Estimated by a model fitted to DFT

{"compound": "diamond cubic Si", "space_group": "Fd-3m", "system": "C on Si's site next to interstitial Co", "method": "estimated HSE06", "remark": "shallow levels aren't counted", "trap level Et − Ev (0/+) [eV]": 0.9}
{"compound": "4H-carborundum", "system": "P–Cu defect pair (P_Si–Cu_i)", "method": "ML-estimated HSE06", "remark": "shallow levels aren't counted", "trap level Et − Ev (+/2+) [eV]": 2.02}
{"compound": "orthorhombic hafnium(IV) oxide", "space_group": "Pca21, orthorhombic", "system": "B–Sc defect pair (B_Hf–Sc_Hf)", "method": "ML-HSE06", "remark": "shallow levels aren't counted", "trap level Et − Ev (2−/0) [eV]": 1.42}